Machine-learning estimates (not first-principles results):

In2TiO5 (C2/m), (131) surface | ML-r²SCAN+rVV10 | ionization potential: 6.77 eV
KMgPO4·H2O (Pmn21), (010) surface | ML-r²SCAN+rVV10 | ionization potential: 4.94 eV
V3Si4Ni3Ge2Se12 (No. 14), (111)-oriented surface | ML-r²SCAN+rVV10 | ionization potential: 4.93 eV
C2H8Cl3MnN (No. 14), (10-4)-oriented surface | ML-r²SCAN+rVV10 | ionization potential: 5.82 eV
Ti2WO6 (titanium tungsten oxide) (No. 65), (151)-oriented surface | ML-r²SCAN | ionization potential: 4.94 eV
PON (No. 155), (10-11)-oriented surface | ML-r²SCAN | ionization potential: 8.16 eV
K3LiGeO4 (Pbca), (100) surface | ML-r²SCAN | ionization potential: 3.78 eV
ordered Ba0.5Ca0.5O (No. 63), (001)-oriented surface | ML-r²SCAN | ionization potential: 3.68 eV
Ca2Si5NiO13 (No. 189), (10-10)-oriented surface | ML-r²SCAN+U+rVV10 | ionization potential: 6.48 eV
Cs2SnI4 (cesium tin iodide) (No. 12), (20-1)-oriented surface | ML-r²SCAN+rVV10 | ionization potential: 5.06 eV
SrAcInS4 (strontium actinium indium sulfide) (No. 91), (001)-oriented surface | ML-r²SCAN+rVV10 | ionization potential: 5.31 eV
HfZrCl8 (C2), (001) surface | ML-r²SCAN | ionization potential: 8.30 eV
Na15Mg4Al7Ge4O30 (No. 5), (001)-oriented surface | ML-r²SCAN | ionization potential: 2.98 eV
Ca2LaNb2GaHg2O12 (P63/mmc), (11-22) surface | ML-r²SCAN | ionization potential: 5.86 eV
Bi6TeO12 (C2/m), (010) surface | ML-r²SCAN | ionization potential: 5.21 eV
CaTaO2N (No. 26), (110)-oriented surface | ML-r²SCAN+rVV10 | ionization potential: 5.47 eV